Co3Zr on amorphous ZrO2 by ML-r2SCAN (remark: a learned potential made the glass; this method failed a lab check) → EWF 3.96 eV